Machine-learning estimates, not calculations

| Crystal | Case | Functional | Remark | Result |
|---|---|---|---|---|
| monoclinic HfO2 | fluorine replacing an oxygen atom next to a Na_i interstitial | ML-predicted HSE06 | shallow levels aren't counted | transition level above valence band (0/-1) 5.6 eV |
| α-quartz SiO2 | C on O's site next to Nb on Si's site | ML-predicted HSE06 | shallow levels aren't counted | thermodynamic +3/+2 level above the valence band 1.15 eV |
| α-Al2O3 | Ge on Al's site next to W on Al's site | surrogate HSE06 | shallow levels aren't counted | -2/-3 thermodynamic level (from VBM) 7.59 eV |
| 4H-SiC | 1NN complex of a single Ca atom replacing C with Ru occupying one C site | ML-HSE06 | shallow levels aren't counted | +4/+3 charge-state transition energy above the VBM 0.3 eV |